Estimated by a model fitted to DFT

According to ML-HSE06, W incorporated on the Hf sublattice neighboring C incorporated on the Hf sublattice in monoclinic HfO2 (remark: shallow levels aren't counted) has an acceptor ionization energy (1−/0) of 4 eV. According to ML-predicted HSE06, Zn incorporated on the Ga sublattice neighboring K incorporated on the Ga sublattice in wurtzite GaN [P6_3mc] (remark: shallow levels aren't counted) has a (2−/1−) defect level above the top of the valence band of 1.54 eV. According to ML-estimated HSE06, an interstitial Na atom neighboring an interstitial Na atom in low quartz (SiO2) (remark: shallow levels aren't counted) has a (0/2+) defect level above the top of the valence band of 5.13 eV.